# Values estimated by a neural network for possibly hypothetical materials

[ML-r2SCAN] largely disordered MgSr on amorphous HfO2 (remark: a learned potential made the glass; this method failed a lab check): Φm,eff = 3.2 eV
[ML-r2SCAN] Ni3Pt/a-ZrO2, with 4.5 O/nm² at the interface (remark: a learned potential made the glass; this method failed a lab check): Φm,eff = 5.2 eV
[ML-r2SCAN] CoOs/a-HfO2, with 4.5 O/nm² at the interface (remark: a learned potential made the glass; this method failed a lab check): Φm,eff = 5.0 eV
[ML-r2SCAN] ZnSi/a-HfSiO4 (remark: a learned potential made the glass; this method failed a lab check): Φm,eff = 4.1 eV
[ML-r2SCAN] largely disordered PtY on amorphous HfO2 with 4.5 O/nm² between them (remark: a learned potential made the glass; this method failed a lab check): Φm,eff = 3.7 eV
[ML-r2SCAN] W3Mo/a-SiO2 (remark: a learned potential made the glass; this method failed a lab check): Φm,eff = 4.1 eV
[ML-r2SCAN] ScCd on amorphous ZrO2 (remark: a learned potential made the glass; this method failed a lab check): Φm,eff = 3.6 eV
[ML-r2SCAN] TiMo/a-HfSiO4 (remark: a learned potential made the glass; this method failed a lab check): Φm,eff = 4.0 eV
[ML-r2SCAN] TiSi3/a-SiO2 (remark: a learned potential made the glass; this method failed a lab check): Φm,eff = 4.3 eV
[ML-r2SCAN] CaNi/a-HfSiO4, with 7 O/nm² at the interface (remark: a learned potential made the glass; this method failed a lab check): Φm,eff = 3.8 eV
[ML-r2SCAN] SnCo/a-SiO2 (remark: a learned potential made the glass; this method failed a lab check): Φm,eff = 4.3 eV
[ML-r2SCAN] crystalline Tc/a-Al2O3, with 7 O/nm² at the interface (remark: a learned potential made the glass; this method failed a lab check): Φm,eff = 5.5 eV